Within ML-HSE06 hybrid DFT, a (101)-oriented chalcopyrite-ordered GaSb0.5As0.5 surface (from the bulk band edges) is found to have an IP of 4.8 eV.
Within ML-r2SCAN meta-GGA, a (001)-oriented Rb2MgAt4 surface (I4/mmm, No. 139) (from the bulk band edges) is found to have an IP of 5.1 eV.
The (013) surface of Dy2TeS2 (Immm) (from the bulk band edges) was studied in ML-HSE06 hybrid DFT (remark: 4f levels left out), where its IP equals 5.9 eV.
The (01-12) surface of Bi3ScO6 (R-3) (from the bulk band edges) was studied in ML-r2SCAN meta-GGA, where its IP equals 4.9 eV.
Within ML-r2SCAN meta-GGA, the (01-18) surface of Tl2Sr(SeO4)2 (R-3m) (from the bulk band edges) is found to have an IP of 7.1 eV.
The (010) surface of BaMnF4 (Cmc21) (from the bulk band edges) was studied in ML-r2SCAN+U, where its IP equals 5.8 eV.
The (10-10) surface of LiFeO2 (P63/mmc) (from the bulk band edges) was studied in ML-r2SCAN+U, where its IP equals 5.8 eV.
Within ML-HSE06 hybrid DFT, a (101)-oriented ordered Sm4Hf1.5Zr1.5O12 surface (Imma, No. 74) (from the bulk band edges) (remark: 4f levels left out) is found to have an IP of 6.8 eV.